ML-r²SCAN+rVV10 predicts that a (100)-oriented surface of orthorhombic RbCa8In3I20 [Aea2] has an E_surf of 0.20 J m-2.

ML-r2SCAN meta-GGA predicts that the (100) surface of Li3ScBr4Cl2 [C2] has an E_surf of 0.14 J m-2.

ML-r2SCAN meta-GGA gives a (112)-oriented surface of tetragonal LiAg6Au [P4/mmm] an E_surf of 0.90 J m-2.

ML-r2SCAN meta-GGA gives a (110)-oriented surface of tetragonal Mn4Fe3Ni [P4mm] an E_surf of 2.04 J m-2.

ML-r2SCAN meta-GGA predicts that a (010)-oriented surface of orthorhombic Mg6Sn2Ge [Immm] has an E_surf of 0.66 J m-2.

ML-r²SCAN+rVV10 predicts that a (100)-oriented surface of triclinic Pd2Nb2O7 [P1] has an E_surf of 0.99 J m-2.

ML-r2SCAN meta-GGA predicts that the (100) surface of NbMn [Pmma] has an E_surf of 2.21 J m-2.

ML-r2SCAN meta-GGA predicts that a (310)-oriented surface of cubic Ba6Sc7O16 [I-43d] has an E_surf of 0.79 J m-2.

ML-r²SCAN+D4 predicts that a (001)-oriented surface of monoclinic PuPaS4 [P2/m] has an E_surf of 0.26 J m-2.

ML-r2SCAN meta-GGA gives the (11-20) surface of YNbFeAl3 [R-3m] an E_surf of 1.76 J m-2.

ML-r2SCAN meta-GGA predicts that the (111) surface of Fe24In7Si [Fm-3m] has an E_surf of 1.61 J m-2.

ML-r2SCAN meta-GGA predicts that a (111)-oriented surface of tetragonal HfTiPt6 [P4/mmm] has an E_surf of 2.25 J m-2.